Estimates from a network trained on simulations for known or invented materials (not simulated directly):

K3TaTe4 (space group Pmn21), at 300 K by ML-r2SCAN+rVV10 => 50% thermal conductivity accumulation frequency 18.2 cm⁻¹
Ba3Eu4O12 (space group C2/m), 300 K by ML-r²SCAN => 50% thermal conductivity accumulation frequency 53.1 cm⁻¹
Ac2(CN2)O2 (space group C2/m), 300 K by ML-r²SCAN => 50% thermal conductivity accumulation frequency 52.6 cm⁻¹
Na4CdO3 (space group Cc), 300 K by ML-r²SCAN => 50% thermal conductivity accumulation frequency 46.9 cm⁻¹
AcZnSbS (space group R-3m), at 300 K by ML-r2SCAN+rVV10 => 50% thermal conductivity accumulation frequency 35.8 cm⁻¹
Sc3GaH4Se4O20 (space group Pm-3m), 300 K by ML-r²SCAN => 50% thermal conductivity accumulation frequency 50.7 cm⁻¹
ScSeF (space group P4/mmm), 300 K by ML-r²SCAN => 50% thermal conductivity accumulation frequency 93 cm⁻¹
SrMnAs2O7 (space group C2/c), 300 K by ML-r2SCAN+U => 50% thermal conductivity accumulation frequency 52.2 cm⁻¹
Y2ZrS5 (space group Pnma), 300 K by ML-r²SCAN => 50% thermal conductivity accumulation frequency 55.1 cm⁻¹
Cu2ZnGeTe2Se2 (space group C2), 300 K by ML-r²SCAN => 50% thermal conductivity accumulation frequency 32.6 cm⁻¹
CaCu2SnS4 (space group P3121), at 300 K by ML-r²SCAN => 50% thermal conductivity accumulation frequency 33.0 cm⁻¹
CsAuSe (space group Cmcm), 300 K by ML-r2SCAN+rVV10 => 50% thermal conductivity accumulation frequency 27.2 cm⁻¹